Every entry in this file is a machine-learned estimate of what the listed functional would return, not a calculated or measured result. Some random noise has been added.

Modelling the NiAl(110)-on-Ti-terminated TiB2(0001) interface carrying 3.4e14 atoms/cm² of Mg (remark: not checked against measurements) with surrogate r2SCAN, one finds that the interfacial work of separation (both surfaces relaxed, impurity retained by the one that binds it more strongly) is about 1.6 J m⁻².
With surrogate r²SCAN+rVV10, the relaxed film-substrate work of separation for the Ag(001)/SrMoO3(110) junction incorporating 1.1e15 atoms/cm² of F (remark: this method has passed no lab check, and failed one on pairs that react) is 1.0 J m⁻².
The table lists the surrogate r2SCAN interfacial segregation energy (energy at the preferred interface site, taking the semiconductor interior as zero) for substitutional Zn at the junction of NiSi and SiGe(001) (remark: an idealized interface) as about -0.82 eV.
Result for the interface between Hf(0001) and Pd2Si(11-21) containing an amount of C equivalent to 1.08 ML (remark: this method has passed no lab check, and failed one on pairs that react), surrogate r²SCAN+rVV10 level, relaxed film-substrate work of separation: 2.3 J m⁻².
In the surrogate r2SCAN description of Pd at an interstitial site where HfGe meets SiGe(001) (remark: an idealized interface), the best-site segregation energy is -1.7 eV.
Our surrogate HSE06 estimate of the binding energy (energy released when two neutral defects form a neutral pair) for the nearest-neighbour configuration of Nb on the Mo sublattice and an added W atom on top of the layer in MoS2 monolayer is 1.30 eV.
